Surrogate-model predictions

estimated r²SCAN+rVV10 gives P4/mbm YB₄(100) on a P4/nmm BiOI(001) substrate (remark: this method failed a lab check: work of separation) a work per unit area to separate the interface into two free surfaces of 0.52 J m-2.